(01-12) Nd₉Nb₃PtC₁₃ surface [R-3m] by ML-r2SCAN meta-GGA -> surface energy σ 1.28 J m-2